Learned estimates of DFT results for possibly hypothetical materials (not simulated directly)

[an ML model of the study of a defect (r2SCAN, against HSE06's band edges)] YTaO4 in C2/c, interstitial Rh (remark: further charges may be stable): defect's formation energy in mid-gap, under the growth that favours it = 3.68 eV
[ML-r2SCAN] Co2 Si2 Y1 in I4/mmm, neutral Co vacancy (V(Co)), Co-rich: formation energy = 1.84 eV